Surrogate-model predictions for real and hypothetical materials (not simulated directly)

Compound	Space group	Case	Method	Remark	Result
B1 KF (100)/rhombohedral YOF (0001) heterostructure	-	-	ML-r2SCAN+rVV10 with HSE06 band edges	-	band offset VBM(film) − VBM(substrate) -1.57 eV
ZrPtGa	P-62m	neutral Ga vacancy, Ga-rich	ML-r2SCAN	-	E_form 2.41 eV
Pt3GdO6	Cmmm, orthorhombic	-	ML-PBEsol	-	compression modulus 212 GPa
(111)-oriented Mg4Al2H8Ru3 surface	P-43m, cubic	-	ML-r2SCAN	-	ionization energy 4.09 eV
(10-1)-oriented Zr11N12 surface	P1, triclinic	-	ML-r2SCAN	-	surface energy 1.55 J/m^2
Zn6Cs2Si4O15	P2/c, monoclinic	oxygen vacancy, growth conditions giving the lowest defect formation energy	ML-r2SCAN with HSE06 band edges	further charges may be stable	E_form (E_F at midgap) 1.22 eV
(01-13)-oriented Bi3TlZr5CO3 surface	P-3m1, trigonal	-	ML-BEEF-vdW, on RPBE's structures	-	BEEF-vdW oxygen adsorption energy E_ads -1.34 eV
Zr-doped hcp-Co at 450 K	-	-	ML-r2SCAN	-	grain boundary segregation free energy -0.91 eV